Approximate values: calculated results with some random noise added.

The approximate DFT-HSE06 value of the trap level Et − Ev (0/2-) for Sc on the Hf site paired with Al on the Hf site in ordered Hf0.5Zr0.5O2 (Pc, long-range-ordered alloy) (remark: the host may rearrange around Al_Hf–Sc_Hf(0)) is about 1.19 eV.
[approximate DFT-r2SCAN] The trap level Et − Ev (0/1-) for a S vacancy paired with a Mo vacancy in 2H-moly disulfide (P63/mmc) (remark: a lower state of v_Mo–v_S(-1) may be missing) is 0.32 eV.
Approximate DFT-HSE06 predicts the segregation energy from bulk Al0.25Ga0.75N for the P-on-N substitutional defect at the interface of Al0.25Ga0.75N on (0001)-oriented GaN (at a coverage of 2.85 × 10¹⁴ atoms cm⁻²) to be -0.35 eV.
Method: approximate r²SCAN (VASP, on a learned potential's structure, cutoff ev: 450, mesh ang: 32, semicore: True); property: segregation energy per defect; structure: a Σ7(123) grain boundary in Mo (structure 2) with C at interstitial site 1 and substitutional C at the compressed site; value: -1.84 eV.
In approximate DFT-r2SCAN, the energy of segregation from the silicon interior to the interface associated with the Si/Si0.75Ge0.25(001) heterojunction with O incorporated interstitially at the interface (at a coverage of 0.83 × 10¹⁴ atoms cm⁻²) (remark: the alloy is an ordered stand-in; a nearly equal site gives another shift) is -0.07 eV.
Turning to Pnnm CaBr2(100) deposited on P-1 HfZrO4(110) [baddeleyite (110)], the approximate r²SCAN+rVV10 work of separation amounts to 1.0 J/m^2.
Approximate r²SCAN+rVV10 with HSE06 band edges puts the conduction band offset ΔEc (positive if lower in MnF2) for Pnma SrHfO3(001) on top of P42/mnm MnF2(100) at -0.07 eV.
In the case of C hopping between interstitial positions in polar orthorhombic hafnium(IV) oxide (Pca21, q=+4), the ΔEm ([0 0 1] direction) from approximate DFT-r2SCAN is 0.71 eV.
System: Li on the Al site paired with Ge on the Al site in aluminium nitride; functional: approximate DFT-HSE06; trap depth Ec − Et (0/1-): 4.41 eV.
The approximate r²SCAN (VASP, relaxed) data give the bulk-to-site segregation energy for wide model 8 of the a-Ti0.50Si0.50/Si interface with As_Si in plane 4 (site 1, 4 Si in the first shell) as -0.69 eV.
Applied to Fm-3m MgS(100) deposited on Fm-3m TmN(100), approximate r²SCAN+rVV10 gives the work of separation as 1.1 J/m^2.
The entry for substitutional As on Ge or Si sites at the Si0.5Ge0.5/Si(111) interface (at a coverage of 1.95 × 10¹⁴ atoms cm⁻²) (remark: the alloy is an ordered stand-in) records the approximate DFT-HSE06 energy of segregation from the silicon interior to the interface as 0.0 eV.
For Mg on the Hf site paired with F on the O site in ordered Hf0.5Zr0.5O2 (Pc, long-range-ordered alloy), approximate DFT-r2SCAN gives the minimum computed energy of the pair at 4.45 Å relative to the pair at its shortest separation (total charge -1) as 0.7 eV.
The table lists the approximate DFT-r2SCAN energy of segregation from the germanium interior to the interface for C_Ge at the GaAs/Ge(110) heterointerface (at a coverage of 0.73 × 10¹⁴ atoms cm⁻²) as about -0.26 eV.
When the interface of LaScO3 with Pb0.5Sr0.5ZrO3, strained to Sr0.5Pb0.5ZrO3 (001) is treated with approximate dielectric-dependent hybrid+SOC, the valence band offset ΔEv (positive if lower in Sr0.5Pb0.5ZrO3) is about -0.68 eV.
